Q: What does ML-r2SCAN meta-GGA give for one copper and one silicon atom with their lattice sites swapped in LaCu2Si2 (P21/c) (charge: 0)?
A: The antisite pair formation energy (nearby sites) is 1.1 eV.

Task: estimate the ML-HSE06 hybrid DFT result for Dy on Ca's site in CaAgScS3 (P21/m) (remark: further charges may be stable; 4f levels left out).
Answer: (+/0) level relative to the valence band maximum 1.5 eV

Task: estimate the ML-r2SCAN+rVV10 with HSE06 band edges result for a film of Ta (110) on Y2SiO5 (001).
Answer: n-type SBH 2.5 eV

Q: What does ML-r2SCAN meta-GGA give for ordered Hf0.8Zr0.2C (I4/m)?
A: The predicted energy band gap is 0.0 eV.

Task: estimate the ML-r2SCAN+rVV10 result for two-layer PtIr2O6 (remark: this method failed a lab check).
Answer: interlayer separation energy 0.47 J m-2

Task: estimate the ML-r2SCAN+rVV10 with HSE06 band edges result for monolayer WSSe (S side down) on Tl(0001) (remark: this method failed a lab check).
Answer: n-type SBH 0.2 eV

Task: estimate the ML-HSE06 hybrid DFT result for V4Si7Te12S2 (F-43m).
Answer: predicted energy band gap 1.1 eV

Q: What does ML-r2SCAN meta-GGA give for Si3O3N2(100) surface (Cmcm)?
A: The surface energy is 2.1 J m-2.